MgYLuO4 (magnesium yttrium lutetium oxide) (space group P2_1) by ML-DFT-r2SCAN => ZPE 62.1 meV atom⁻¹
C7H6ClNO3S (space group P2_1/c) by ML-DFT-r2SCAN => ZPE 187 meV atom⁻¹
Zr5O3 (zirconium oxide) (space group C2/c) by ML-DFT-r2SCAN => ZPE 49.7 meV atom⁻¹
Ba3Ga2As4 (barium gallium arsenide) (space group Pnnm) by ML-r²SCAN+rVV10 => ZPE 23.1 meV atom⁻¹
Rb9Mg2V12Po4Au3 (space group Pmmn) by ML-DFT-r2SCAN => ZPE 24.2 meV atom⁻¹
RbC4O2N2H3S (rubidium 2-thiobarbiturate) (space group C2/m) by ML-DFT-r2SCAN => ZPE 166 meV atom⁻¹
NbMg2CrO6 (niobium magnesium chromium oxide) (space group R3) by ML-DFT-r2SCAN => ZPE 73.7 meV atom⁻¹
LiUV3O10 (lithium uranium vanadium oxide) (space group C2) by ML-r²SCAN+U => ZPE 70.4 meV atom⁻¹
CaCoGaO4 (space group P4122) by ML-r²SCAN+U => ZPE 72.4 meV atom⁻¹
BaCo2Ge2 (barium cobalt germanide) (space group I4/mmm) by ML-DFT-r2SCAN => ZPE 29.7 meV atom⁻¹
CuIn2GeO6 (space group R3) by ML-r²SCAN+U => ZPE 65.1 meV atom⁻¹
SrCu2SiSe3S (space group P1) by ML-r²SCAN+rVV10 => ZPE 32.3 meV atom⁻¹
TiIrP (titanium iridium phosphide) (space group F-43m) by ML-DFT-r2SCAN => ZPE 44.6 meV atom⁻¹
Ba2Be2GaF12 (barium beryllium gallium fluoride) (space group P-1) by ML-DFT-r2SCAN => ZPE 54.9 meV atom⁻¹
Si7Cr (space group P-3) by ML-DFT-r2SCAN => ZPE 57.5 meV atom⁻¹
Ba2RhIrO8 (barium rhodium iridium oxide) (space group Cmmm) by ML-DFT-r2SCAN => ZPE 60.9 meV atom⁻¹